Machine-learning estimates, not calculations

| crystal | method | remark | separation work [J/m^2] |
|---|---|---|---|
| NiAl(111) with a Tc(0001) overlayer | ML-r2SCAN+rVV10 | - | 4.16 |
| Cu(100) with a Mn₂Au(110) overlayer | ML-r2SCAN+rVV10 | - | 2.66 |
| C2/c LaNbO4(22-1) on P41212 TeO2(110) | ML-r2SCAN+rVV10 | - | 1.07 |
| hexagonal MoS₂(0001) with a Co₂Al₉(101) overlayer | ML-r2SCAN+rVV10 | this method failed a lab check: work of separation | 1.18 |
| Pm-3m LaMg(100) on I4/mcm Pt3Ge(101) | ML-r2SCAN+rVV10 | - | 3.72 |
| CsHgF₃(100) with a Ni₃Se₂(011̄2) overlayer | ML-r2SCAN+rVV10 | this method failed a lab check: work of separation | 0.63 |
| Sr₃Ti₂O₇(001) with a Zr₅Al₃C(101̄0) overlayer | ML-r2SCAN+rVV10 | this method failed a lab check: work of separation | 1.34 |
| Bi₃Se₄(0001) with a LiGa(100) overlayer | ML-r2SCAN+rVV10 | - | 1.21 |